Surrogate-model predictions

Crystal	Symmetry	Case	Method	Remark	Result
HfSiO4	I41/amd	Fe on Hf's site next to Na on Hf's site	surrogate DFT-HSE06	shallow levels aren't counted	ε(4-/5-) − Ev 5.47 eV
theta-alumina	-	defect pair of a Cu interstitial defect and the O self-interstitial	estimated DFT-HSE06	shallow levels aren't counted	ε(3+/2+) − Ev 0.32 eV
monoclinic hafnium oxide	P21/c	defect pair of Nb at the Hf position and Ti at the Hf position	ML-estimated DFT-HSE06	shallow levels aren't counted	ε(2-/3-) − Ev 5.49 eV
gallium nitride (GaN)	-	defect pair of Ag at the Ga position and Al at the Ga position	ML-estimated DFT-HSE06	shallow levels aren't counted	acceptor ionization energy (0/-) 0.9 eV
cubic scandium oxide	-	defect pair of Sn at the Sc position and a K interstitial defect	surrogate DFT-HSE06	shallow levels aren't counted	ε(2+/0) − Ev 4.03 eV
β-Ga2O3	C2/m	P on O's site next to interstitial F	ML-estimated DFT-HSE06	shallow levels aren't counted	ε(2+/0) − Ev 2.18 eV
m-zirconia	-	defect pair of Cu at the Zr position and the O self-interstitial	estimated DFT-HSE06	shallow levels aren't counted	ε(-/2-) − Ev 2.24 eV
zinc oxide (ZnO)	-	defect pair of C at the Zn position and Y at the Zn position	ML-predicted DFT-HSE06	shallow levels aren't counted	ε(3+/+) − Ev 1.69 eV